compound, space group, case, theory, remark, result
YPd₃As₂, "C2/m, No. 12", (021) face, ML-r²SCAN, -, work function 4.06 eV
SrCaZn₂As₃, "C2/m, No. 12", interstitial Li atom, "an ML model of the study of a defect (r²SCAN, against HSE06's band edges)", further charges may be stable, "defect's formation energy in mid-gap, under the growth that favours it 0.89 eV"
YC₂/InGaAs₂ (001) Schottky contact, -, -, ML-r²SCAN, -, interface energy -0.34 J/m²
film of ZrSiSe (001) on Sr₃SiO₅ (110), -, -, ML-r²SCAN+rVV10 with HSE06 band edges, this method failed a lab check, electron barrier 3.92 eV